| Crystal | Space group | Theory | Bulk modulus divided by modulus of rigidity |
|---|---|---|---|
| Sr9MgCu2O12 | P21 | ML-r2SCAN | 1.8 |